# Neural-network predictions for known or invented materials (not calculations)

CaAl2SnAs4 in I-42m, no. 121 | ML-r2SCAN+rVV10 and r2SCAN | largest longitudinal g: 98 mV m/N
CdCrSF5 in P1, no. 1 | ML-r2SCAN+U and HSE06 | largest longitudinal g: 184 mV m/N
Ga2Te3 in Cc, no. 9 | ML-r2SCAN+rVV10 and r2SCAN | largest longitudinal g: 30 mV m/N
BaSbS in Cm, no. 8 | ML-r2SCAN+rVV10 and r2SCAN | largest longitudinal g: 51 mV m/N
Na3MoO3F3 in R3 | ML-DFT-r2SCAN | largest longitudinal g: 138 mV m/N
Na5Tm4Si4O16F in I-4, no. 82 | ML-DFT-r2SCAN | largest longitudinal g: 16 mV m/N
ZrSb(PO4)3 in R3c, no. 161 | ML-DFT-r2SCAN | largest longitudinal g: 19 mV m/N
FeHfAsO6 in P42nm, no. 102 | ML-r2SCAN+U and HSE06 | largest longitudinal g: 10 mV m/N
Ag2SiO3 in Imm2, no. 44 | ML-DFT-r2SCAN | largest longitudinal g: 135 mV m/N
Mg2GaGe2P5 in C2221, no. 20 | ML-r2SCAN+rVV10 and r2SCAN | largest longitudinal g: 11 mV m/N
CdAl2Se4 in I-42m, no. 121 | ML-r2SCAN+rVV10 and PBEsol+U | largest longitudinal g: 40 mV m/N
Tl(O2)2F2 in Pca21 | ML-r2SCAN+rVV10 and HSE06 | largest longitudinal g: 90 mV m/N
P2Ir2O9 in Cc, no. 9 | ML-DFT-r2SCAN | largest longitudinal g: 36 mV m/N
ZnIn2GeN4 in I-42m | ML-DFT-r2SCAN | largest longitudinal g: 28 mV m/N
MgZn2CdHg2S6 in P1, no. 1 | ML-DFT-r2SCAN | largest longitudinal g: 73 mV m/N
SrSLaNaO6 in Pc, no. 7 | ML-DFT-r2SCAN | largest longitudinal g: 23 mV m/N